Values estimated by a neural network for real and hypothetical materials.

Formula & Symmetry & Method & Remark & Result \\
\hline
MnCu$_{12}$Bi$_{3}$ & Im$\bar{3}$m, #229 & ML-r2SCAN meta-GGA & - & G-modulus 32 GPa \\
P42/mnm MgF2(110) on R3m InSe(0001) & - & ML-r²SCAN+rVV10 & this method failed a lab check & work of separation (WoS) 0.2 J m⁻² \\
Si$_{0.61}$La$_{0.33}$Sr$_{0.06}$O$_{1.78}$ glass & - & ML-r2SCAN meta-GGA & a learned potential made the glass & predicted band gap E$_{g}$ including band-tail states 4.5 eV \\
Ca$_{3}$WN$_{4}$ & I$\bar{4}$2m, #121 & ML-r2SCAN meta-GGA & - & G-modulus 29 GPa \\
Hf2PtMn2 & P4/mmm & ML-r2SCAN meta-GGA & - & B$_{0}$ 123 GPa \\
CaSi$_{2}$O$_{5}$ & C2, #5 & ML-r²SCAN, quasi-harmonic to first order & - & average linear CTE at room temperature (r2SCAN) 8 ×10⁻⁶ K⁻¹ \\
P63/mmc CaIn2P2(10-10) on P-3m1 SrMg2N2(10-11) & - & ML-r²SCAN+rVV10 with HSE06 band edges & - & ΔE$_{v}$ (CaIn$_{2}$P$_{2}$ relative to SrMg$_{2}$N$_{2}$) 1.6 eV \\
Hf$_{5}$Pb$_{2}$C$_{4}$ & P$\bar{3}$m1, #164 & ML-r2SCAN meta-GGA & - & predicted energy band gap 0.0 eV \\